At the ML-r2SCAN+rVV10 level, TlRbGeBr4 (I4mm, No. 107) shows an effective hole mass of 0.146 m0.

At the ML-DFT (r2SCAN) level, YAlTeO6 (P-31c, No. 163) shows an effective hole mass of 5.5 m0.